Estimates, from a fitted model

# ML-estimated thermal conductivity [W/m·K]; ML-estimated polycrystalline bulk modulus [GPa]; ML-estimated ΔH_f [eV/atom]; ML-estimated Youngs modulus [gigapascals]
Fe2Ge = 9.1, 155, -0.08, 140
Na6YInMo2S12 = 1.11, 26.6, -1.14, 34.5
FeNd3O6 = 3.21, 142, -3.24, 148
Ta2Te3O14 = 8.0, 104, -1.79, 208